Estimates for ideal, clean interfaces

crystal & method & remark & work of separation [J/m²] \\
\hline
lithium(110) on top of ZrO2-terminated barium zirconate (001) & ML-estimated r²SCAN+rVV10 & this method failed a lab check: a work of adhesion's change between two substrates & 1.06 \\
tantalum diarsenide (10-1) [C2/m]/trichromium silicide (100) [Pm-3n] junction & ML-estimated r²SCAN+rVV10 & - & 2.62 \\
P41212 Ti5Si4(001) on Fm-3m TaC(100) & ML-estimated r²SCAN+rVV10 & - & 2.47 \\
lead(001) on top of sodium tantalate (010) & ML-estimated r²SCAN+rVV10 & this method failed a lab check: a work of adhesion's change between two substrates & 0.37 \\
niobium gallium carbide (0001) [P63/mmc]/niobium diarsenide (10-1) [C2/m] junction & ML-estimated r²SCAN+rVV10 & - & 3.32 \\
TiIr3(110) [Pm-3m]/zinc tin phosphide (110) [I-42d] junction & ML-estimated r²SCAN+rVV10 & this method failed a lab check: work of separation & 3.93 \\
MgBe2N2(0001) [P-3m1]/magnesium niobate (100) [Pbcn] junction & ML-estimated r²SCAN+rVV10 & - & 1.33 \\
BaAg2(011) [Imma]/discandium carbide (10-10) [P-3m1] junction & ML-estimated r²SCAN+rVV10 & - & 1.48 \\